ordered GeSe0.5S1.5 in Cm, selenium vacancy
functional: ML-HSE06 hybrid DFT
remark: further charges may be stable
transition level above valence band (0/-1): 2.46 eV

Y2O2(O2) in C2/m, nitrogen dopant on an oxygen site
functional: ML-r2SCAN with HSE06 band edges
remark: further charges may be stable
transition level above valence band (0/-1): 2.76 eV

Mg3NiB6O13 in Pbcm, nitrogen dopant on an oxygen site
functional: ML-HSE06 hybrid DFT
remark: further charges may be stable
transition level above valence band (0/-1): 2.22 eV

ordered InAs0.25P0.75 in Amm2, oxygen dopant on a phosphorus site
functional: ML-r2SCAN+rVV10 with HSE06 band edges
remark: further charges may be stable
transition level above valence band (0/-1): 1.09 eV

Ca6Bi3P in P21/c, carbon dopant on a phosphorus site
functional: ML-r2SCAN+rVV10 with HSE06 band edges
remark: further charges may be stable
transition level above valence band (0/-1): 0.51 eV

Zn3Mo2O9 in P21/m, interstitial H
functional: ML-HSE06 hybrid DFT
remark: further charges may be stable
transition level above valence band (0/-1): 4.07 eV

RbPt2S3 in R-3m, V on Pt's site
functional: ML-r2SCAN+rVV10 with HSE06 band edges
remark: further charges may be stable
transition level above valence band (0/-1): 1.87 eV

HfO2 in P21/c, tungsten dopant on a hafnium site
functional: ML-HSE06 hybrid DFT
remark: further charges may be stable
transition level above valence band (0/-1): 4.79 eV

ScPSe3S in P-1, nitrogen dopant on a selenium site
functional: ML-HSE06 hybrid DFT
remark: further charges may be stable
transition level above valence band (0/-1): 0.56 eV

CaSi(BO3)2 in R-3, magnesium dopant on a boron site
functional: ML-r2SCAN with HSE06 band edges
remark: further charges may be stable
transition level above valence band (0/-1): 2.15 eV

CaMgSn2As4 in C2/m, nickel dopant on a magnesium site
functional: ML-DD-RSH-CAM
remark: further charges may be stable
transition level above valence band (0/-1): 0.52 eV

Ba2In2O5 in Ima2, Mg on In's site
functional: ML-r2SCAN with HSE06 band edges
remark: further charges may be stable
transition level above valence band (0/-1): 0.49 eV

Ca2Hf7O16 in R-3, niobium dopant on a hafnium site
functional: ML-HSE06 hybrid DFT
remark: further charges may be stable
transition level above valence band (0/-1): 4.63 eV

Rb2TeF8 in Imm2, rubidium interstitial
functional: ML-DD-RSH-CAM
remark: further charges may be stable
transition level above valence band (0/-1): 7.88 eV

Sr2AsN3 in C2/c, arsenic vacancy
functional: ML-HSE06 hybrid DFT
remark: further charges may be stable
transition level above valence band (0/-1): 2.54 eV

K3NbSe4 in Pnma, zirconium dopant on a niobium site
functional: ML-r2SCAN+rVV10 with HSE06 band edges
remark: further charges may be stable
transition level above valence band (0/-1): 0.82 eV

double perovskite La2MgHfO6, antisite hafnium on the magnesium sublattice
functional: ML-r2SCAN with HSE06 band edges
remark: further charges may be stable
transition level above valence band (0/-1): 5.55 eV

Li4Ca5Ta6Sb2O27 in R3, Sb on Ta's site
functional: ML-HSE06 hybrid DFT
remark: further charges may be stable
transition level above valence band (0/-1): 4.48 eV

MgZnSeS in R3m, nitrogen dopant on a sulfur site
functional: ML-r2SCAN with HSE06 band edges
remark: further charges may be stable
transition level above valence band (0/-1): 0.37 eV

La3LiSnSe7 in P63, antisite lithium on the lanthanum sublattice
functional: ML-HSE06 hybrid DFT
remark: further charges may be stable
transition level above valence band (0/-1): 0.44 eV

AgNiSbS3 in P212121, tellurium dopant on an antimony site
functional: ML-r2SCAN with HSE06 band edges
remark: further charges may be stable
transition level above valence band (0/-1): 1.30 eV

Li12Lu3Si3B5O24 in Cm, aluminum dopant on a silicon site
functional: ML-r2SCAN with HSE06 band edges
remark: further charges may be stable
transition level above valence band (0/-1): 1.49 eV

Ni2SiS4 in I-42m, hydrogen in an interstitial position
functional: ML-HSE06 hybrid DFT
remark: further charges may be stable
transition level above valence band (0/-1): 1.74 eV

Ba4P2Te in I-42d, phosphorus vacancy
functional: ML-HSE06 hybrid DFT
remark: further charges may be stable
transition level above valence band (0/-1): 2.05 eV